Estimates from a network trained on simulations for materials that may not exist (not calculations).

ML-r²SCAN run on LiCoNi2 (Fm-3m) finished: imaginary part of the interband dielectric function at 1.5 eV = 26.6